Properties predicted by machine learning for possibly hypothetical materials (not first-principles results):

ML-r²SCAN run on crystalline ScTaC2 on amorphous ZrO2 with 2 O/nm² between them (remark: a learned potential made the glass) finished: work of separation with slabs frozen at the interface geometry = 4.32 J/m^2
ML-r²SCAN run on amorphous ZrO2 covered by crystalline MoNbN2 (remark: a learned potential made the glass) finished: work of separation with slabs frozen at the interface geometry = 2.32 J/m^2
ML-r²SCAN run on amorphous Al2O3 covered by WPb (remark: a learned potential made the glass) finished: work of separation with slabs frozen at the interface geometry = 0.29 J/m^2
ML-r²SCAN run on largely disordered SrZn on amorphous SiO2 (remark: a learned potential made the glass) finished: work of separation with slabs frozen at the interface geometry = 2.75 J/m^2
ML-r²SCAN run on amorphous Al2O3 covered by crystalline ZrAlC2 (remark: a learned potential made the glass) finished: work of separation with slabs frozen at the interface geometry = 2.93 J/m^2
ML-r²SCAN run on amorphous ZrO2 covered by crystalline RuTi (remark: a learned potential made the glass) finished: work of separation with slabs frozen at the interface geometry = 3.98 J/m^2
ML-r²SCAN run on PdTi on amorphous HfSiO4 (remark: a learned potential made the glass) finished: work of separation with slabs frozen at the interface geometry = 1.97 J/m^2
ML-r²SCAN run on amorphous HfO2 covered by crystalline Al3HfSr4, with 2 O/nm² at the interface (remark: a learned potential made the glass) finished: work of separation with slabs frozen at the interface geometry = 2.89 J/m^2
ML-r²SCAN run on amorphous Al2O3 covered by crystalline Nb3ZrC4, with 2 O/nm² at the interface (remark: a learned potential made the glass) finished: work of separation with slabs frozen at the interface geometry = 2.79 J/m^2
ML-r²SCAN run on amorphous ZrO2 covered by Cr3Mn (remark: a learned potential made the glass) finished: work of separation with slabs frozen at the interface geometry = 3.24 J/m^2
ML-r²SCAN run on amorphous ZrO2 covered by largely disordered AgPb, with 4.5 O/nm² at the interface (remark: a learned potential made the glass) finished: work of separation with slabs frozen at the interface geometry = 2.47 J/m^2
ML-r²SCAN run on Mg3W on amorphous SiO2 (remark: a learned potential made the glass) finished: work of separation with slabs frozen at the interface geometry = 1.26 J/m^2